Surrogate-model predictions for real and hypothetical materials.

With ML-r²SCAN, we obtain for Al5InCuAgSe10 (#146) a conduction-band effective mass of 0.24 m₀.

With ML-HSE, we obtain for K3Ga4OAt2Cl4F7 (#1) an ion-clamped dielectric constant of 2.6.

Calculations on AgInSnS4 (#82) with ML-r²SCAN+rVV10 yield a lattice contribution to the thermal conductivity at 300 K (directional average, single isotope per element, r2SCAN + BTE) of 2.0 W/(m·K).

With ML-r²SCAN, we obtain for a (100)-oriented surface of Cr2Ni6Ir (#69) a WF of 4.7 eV.

Calculations on NiPt(BO3)2 (P32) with ML-r²SCAN (remark: without LO-TO splitting) yield a top zone-centre optical mode of 1163 cm^-1.

With an ML model of a dielectric-dependent hybrid + spin-orbit coupling, we obtain for SrZrO3/KTa0.75Nb0.25O3 on LaScO3(001) (remark: this method failed a lab check) a valence band offset ΔE_v (positive if lower in the second layer) of -0.5 eV.

With ML-r²SCAN+rVV10, we obtain for orthorhombic Pd7Se4(010) on a tetragonal InGaAs2(100) [zincblende (110)] substrate (remark: this method failed a lab check) a work of separation W_sep of 1.6 J/m2.

With ML-r²SCAN, we obtain for BaCa2Ti2H14 (I4/mmm) a formation enthalpy of -0.5 eV/atom.

With ML-r²SCAN+rVV10 with HSE06 band edges, we obtain for Pbcn BiVO4(010) on F-43m SiC(110) a valence band offset ΔE_v (positive if lower in the substrate) of -1.7 eV.

With ML-r²SCAN+rVV10, we obtain for ML SnSe contacted by ZrN(100) an unrelaxed work of adhesion of 1.3 J/m2.

Calculations on Ga on Se's site in GeSe2 (I-42d) with ML-r²SCAN+rVV10 with HSE06 band edges (remark: further charges may be stable) yield an ε(-1/0) − E_v of 1.4 eV.

With ML-r²SCAN on a learned potential's paths, we obtain for migration of the zinc interstitial in Zn2Zr3O8 (#212) (ion charge: 2, path: the easiest) a migration energy of 1.6 eV.

With ML-r²SCAN+rVV10, we obtain for a-Ge-Te-S (38 at.% Te and 19 at.% S, balance Ge) (remark: a learned potential made the glass) an E of 26 GPa.

Calculations on AgVP2Se6 (#13) with ML-r²SCAN+rVV10 (remark: without LO-TO splitting) yield a top zone-centre optical mode of 506 cm^-1.

With ML-r²SCAN, we obtain for the (10-11) surface of Ti3Ir4Ga (R-3m) a WF of 4.3 eV.

Calculations on copper vacancy diffusion in BaCuScS3 (#63) (ion charge: 1, path: the easiest) with ML-r²SCAN on a learned potential's paths yield a migration energy of 1.9 eV.